All values below are estimates from a machine-learned model of what the named method would give, not calculations or measurements. Some random noise has been added.

The ML-estimated r²SCAN result for the bulk-to-interface transfer energy (dopant energy at the best interface site minus that in the semiconductor) of indium occupying one Si site in the interfacial region of TiB/Si (001) (remark: an idealized interface) is -1.0 eV.
The ML-estimated r²SCAN value of the relaxed film-substrate work of separation for an overlayer of Rh (111) on PtSi (011) (MnP type) with fluorine impurities at 3.2e14 cm⁻² at the buried interface (remark: not checked against measurements) is 1.5 J/m^2.
Note that the ML-estimated r²SCAN interfacial work of separation (both surfaces relaxed, impurity retained by the one that binds it more strongly) for an interface holding 1 ML of aluminum between K (110) and Hf-ended HfB₂ (0001) (aluminium diboride type) (remark: not checked against measurements) is 1.1 J/m^2.
The short answer is that the ML-estimated HSE06 association energy (neutral pair from neutral constituents, energy released on pairing) for S on O's site next to interstitial Ag in wurtzite BeO (P63mc) is 0.3 eV.
Density functional theory with ML-estimated r²SCAN puts the relaxed separation work for the Zn (0001)/Ga₂O₃ (100) (β-gallia structure) stack with a sheet density of 7.6e14 chlorine atoms per cm² between the layers (remark: not checked against measurements) at 0.1 J/m^2.
The ML-estimated r²SCAN result for the segregation energy (best interface site versus semiconductor bulk, negative values favour pile-up) of an interstitial molybdenum atom at the interface that Ge (001) forms with YGe (remark: an idealized interface) is about -2.1 eV.
For reference, the ML-estimated r2SCAN+rVV10 relaxed separation energy per unit area for Ni₂B (101) (CuAl2 type) coated with Sn (100), with oxygen at 0.62 monolayer coverage at the boundary (remark: this method has passed no lab check, and failed one on pairs that react) is 1.1 J/m^2.
ML-estimated r2SCAN+rVV10 separation energy per unit area (after relaxation, impurity kept on the side that minimizes the energy) for the Ir (111)-on-RuO₂ (101) (rutile type) interface carrying chromium at a dose of 8.2e14 cm^-2 (remark: this method has passed no lab check, and failed one on pairs that react): about 3.34 J/m^2.
Result for Ag at an interstitial site neighboring Ni at an interstitial site (Agᵢ–Niᵢ) in diamond cubic elemental silicon, ML-estimated HSE06 level, pair binding energy (> 0 is attractive) for neutral pair from neutral constituents: about 0.9 eV.
The ML-estimated r²SCAN value of the segregation energy (negative when the best interface site is more stable than a site inside the semiconductor) for a single niobium interstitial located at the Ge (110)/LaSi (FeB type) boundary (remark: an idealized interface) is about -3.33 eV.
As for ScGe on Si (110) with the carbon-on-Si substitution at the interface (remark: an idealized interface), the segregation energy (final minus initial energy as the dopant leaves the semiconductor interior for the best interface site) with ML-estimated r²SCAN comes out at -1.0 eV.
This section concerns an interstitial carbon atom at the interface of ZrMo₂ on Si (111) (remark: an idealized interface), whose interfacial segregation energy (energy at the preferred interface site, taking the semiconductor interior as zero) in ML-estimated r²SCAN is about -3.59 eV.
We consider an interface holding 11.6 atoms/nm² of chlorine between Pd (111) and OsO₂ (110) (rutile type) (remark: this method has passed no lab check, and failed one on pairs that react), for which the ML-estimated r2SCAN+rVV10 work of adhesion (energy per area to part the interface into relaxed surfaces, leaving the impurity where the energy is lower) is 2.0 J/m^2.
The ML-estimated r²SCAN data give the relaxed separation energy per unit area for Bi (0001) on MgB-ended MgB₂ (101̄4) (aluminium diboride type) with an amount of oxygen equivalent to 2/3 ML between them (remark: not checked against measurements) as 0.46 J/m^2.
What does ML-estimated HSE06 give for the binding energy (positive if they attract) (between neutral defects) of an interstitial lithium atom neighboring an interstitial platinum atom in diamond cubic Si? 1.02 eV.
